Approximate values: calculated results with some random noise added.

The dopant energy on the N sublattice deep inside GaN, relative to the primary interface site for S in place of N at the interface of Al0.25Ga0.75N on GaN(0001) (2.85×10¹⁴ per cm²), according to approximate HSE06, is about 0.0 eV.
In approximate r²SCAN, the dopant energy on the Si sublattice deep inside Si₀.₅Ge₀.₅, relative to the primary interface site associated with substitutional P on Ge or Si sites at the Si₀.₅Ge₀.₅/Si(110) interface (at a coverage of 1.19 × 10¹⁴ atoms cm⁻²) (remark: the alloy is an ordered stand-in) is about 0.09 eV.
The approximate HSE06 relative energy when substituting for Si in the bulk-like region of Si (main interface site = 0) for Tl in place of Ge or Si at the interface of Si on Si0.75Ge0.25(001) (1.66×10¹⁴ per cm²) (remark: the alloy is an ordered stand-in) is 0.2 eV.
In approximate r²SCAN, the dopant energy on the As sublattice deep inside In₀.₅Ga₀.₅As, relative to the primary interface site associated with N replacing As or P at the interface of In₀.₅Ga₀.₅As grown on InP(001) (at a coverage of 1.43 × 10¹⁴ atoms cm⁻²) is about 0.11 eV.
